compound & space group & system & theory & remark & result \\
\hline
RbAgYBr5 & C2/c & - & ML-r2SCAN+rVV10 & - & effective mass of electrons 0.68 m0 \\
BaEuSn & Pnma & - & ML-r2SCAN & - & ε_∞ 13.6 \\
Ga₅Ge₉Te₈₆ glass & - & - & ML-r2SCAN+rVV10 & a learned potential made the glass & ΔE_form 0.06 eV per atom \\
NiAgGaS₂ & R3m & - & ML-r2SCAN+rVV10 & - & E_f -0.41 eV per atom \\
LaAlGeO₅ & C2/c & (110) slab & ML-RPBE & - & RPBE adsorption energy of H 0.97 eV \\
Ir (iridium) & Fm3̄m & dilute Ti impurity & ML-r2SCAN & - & enthalpy of solution from the pure element -2.86 eV \\
ScRuPdZn & Pmmm & - & ML-r2SCAN & - & K_0 159 GPa \\
ZrNiPdZn & Pmmm & - & ML-r2SCAN & - & E_f -0.46 eV per atom \\
V₂Pt₃O₈ & P4₃32 & - & ML-r2SCAN & - & shear modulus 36.8 GPa \\
SrRhSn3 & Cmcm & (110) surface & ML-RPBE & - & E_ads of CO (RPBE) -1.07 eV \\
Zr₂Rh₂Au & P4/mbm & - & ML-r2SCAN & - & predicted electronic band gap 0.00 eV \\
Si₀.₆Al₀.₂₅Y₀.₁₅O₁.₈ glass & - & - & ML-r2SCAN & a learned potential made the glass & energy of formation per atom -3.09 eV per atom \\
Cr(110)/CdF₂(111) stack & - & - & ML-r2SCAN+rVV10 & this method failed a lab check & separation work 1.64 J/m² \\
Sr4LaSbTe2Se2 & R3m & - & ML-r2SCAN+rVV10 & - & K_0 42.9 GPa \\
Gd4HfTe3 & P21/m & (20-1) surface & ML-r2SCAN+rVV10 & - & work function Φ 3.31 eV \\
MgV4O8F4 & P1 & - & ML-r2SCAN+U & - & effective mass of electrons 3.7 m0 \\
Mg₃Cd₂Mo₄O₁₁ & P4/nmm & - & ML-r2SCAN & - & K_0 161 GPa \\
Ca₈C₅ & C2/m & (201̄) slab & ML-r2SCAN & - & γ_surf 0.53 J/m² \\
GaAsO₄ (gallium orthoarsenate) & P3₁21 & - & ML-r2SCAN & - & static ε_r 6.06 \\
monolayer ZrNCl/Td-WTe₂ interface & - & - & ML-r2SCAN+rVV10 with HSE06 band edges & this method failed a lab check & E_c − E_F at the interface 0.21 eV \\
La₀.₆Ga₀.₄O₁.₅ gate dielectric on monolayer MoS₂ & - & - & ML-r2SCAN with hybrid band edges & a learned potential made the glass; this method failed a lab check & CBO (insulator − the semiconductor) 3.09 eV \\
Fm-3m Th(111) on I4/mmm Ba2ZrO4(001) & - & - & ML-r2SCAN+rVV10 & this method failed a lab check & ideal work of separation (W_sep) 1.03 J/m² \\
Hf₀.₅₁La₀.₃₇Zr₀.₁₂OxNy glass (N/(N+O) = 0.1) & - & - & ML-r2SCAN+rVV10 & a learned potential made the glass & density 7.72 g cm⁻³ \\
LaMg₂(111) [Fd3̄m]/CuScS₂(112̄0) [P3m1] & - & - & ML-r2SCAN+rVV10 with HSE06 band edges & this method failed a lab check & E_c − E_F at the interface 0.39 eV \\